VSn2 in Pnma, orthorhombic, (102) slab; ML-RPBE; H adsorption energy (RPBE) -0.1 eV
InZr3N2 in P63/mmc, (10-10) surface; an ML model of the study of adsorption in HSE06 (starting from r2SCAN's structures); HSE06 ΔE_ads(H) -0.8 eV
CaSi2Ag5Pd7Au7 in P1, triclinic, (1-11) slab; ML-DFT (r2SCAN); OH adsorption energy (r2SCAN) -0.9 eV
Ta6ZnSn5 in Immm, orthorhombic, (001) slab; ML-RPBE; DFT-RPBE OH adsorption energy -0.7 eV
Na2Au3Ge in R-3m, rhombohedral, (01-15) slab; ML-RPBE; H adsorption energy (RPBE) 0.0 eV
KPt2In5 in Immm, orthorhombic, (121) slab; ML-RPBE; H adsorption energy (RPBE) 0.0 eV
CaSb2Te4 in R-3m, rhombohedral, (0001) slab; an ML model of the study of adsorption in HSE06 (starting from r2SCAN+rVV10's structures); energy of adsorption of CO from the Heyd–Scuseria–Ernzerhof (HSE06) functional 0.0 eV
TeCuS2 in P21/c, monoclinic, (102) slab; an ML model of the study of adsorption in HSE06 (starting from r2SCAN+rVV10's structures); energy of adsorption of CO from the Heyd–Scuseria–Ernzerhof (HSE06) functional -0.3 eV
KFeF4 in Cmcm, orthorhombic, (001) slab; an ML model of the study of adsorption in HSE06 (starting from r2SCAN's structures); energy of adsorption of CO from the Heyd–Scuseria–Ernzerhof (HSE06) functional -0.1 eV
TeSe2O6 in Pa-3, cubic, (210) slab; an ML model of the study of adsorption in HSE06 (starting from r2SCAN's structures); energy of adsorption of CH3 from the Heyd–Scuseria–Ernzerhof (HSE06) functional 0.9 eV
Zn8Pt in I4/mmm, (301) surface; ML-DFT (r2SCAN); E_ads(O) from r2SCAN 0.1 eV
Cs2Ir2Ni2GeSiAs2 in C2, monoclinic, (010) slab; ML-DFT (r2SCAN); NH3 adsorption energy (r2SCAN) -0.5 eV
MnFe6Al5 in Cmmm, orthorhombic, (131) slab; an ML model of the study of adsorption in HSE06 (starting from r2SCAN's structures); HSE06 ΔE_ads(H) -0.8 eV
GaPBr3 in P21/c, monoclinic, (12-2) slab; ML-RPBE; Cl adsorption energy (RPBE) 0.4 eV
SrCu10Ge6 in Pnma, orthorhombic, (100) slab; ML-RPBE; N adsorption energy (RPBE) 0.7 eV
In8AlAs9 in I-4m2, tetragonal, (116) slab; ML-DFT (r2SCAN); E_ads(F) from r2SCAN -0.7 eV
CsLaMgAlSiTe4 in P21/c, monoclinic, (011) slab; an ML model of the study of adsorption in HSE06 (starting from r2SCAN+rVV10's structures); HSE06 ΔE_ads(H) -0.1 eV
NiPb5SnGe in Pm, monoclinic, (100) slab; an ML model of the study of adsorption in HSE06+D4 (starting from r2SCAN's structures); S adsorption energy (HSE06+D4) -0.4 eV
La3Hf2Sc8Al2 in P-3, trigonal, (0001) slab; ML-RPBE; DFT-RPBE OH adsorption energy -2.2 eV
Fe4AlB in C2/c, monoclinic, (010) slab; ML-RPBE; Cl adsorption energy (RPBE) -1.4 eV
Zr3Sc3Co4Ge2Mo4 in P-31m, (10-11) surface; ML-RPBE; S adsorption energy (RPBE) -3.1 eV
Fe2TaW3O12 in P-1, (001) surface; ML-DFT (r2SCAN); E_ads(H) from r2SCAN -0.2 eV
AgMg2InS4 in Cm, monoclinic, (010) slab; ML-RPBE; N adsorption energy (RPBE) 2.0 eV
Fe12Co4Te9Se3S12 in P-42m, tetragonal, (001) slab; an ML model of the study of adsorption in HSE06+D4 (starting from r2SCAN+rVV10's structures); adsorption energy E_ads of CO calculated using HSE06 with the D4 dispersion correction -0.4 eV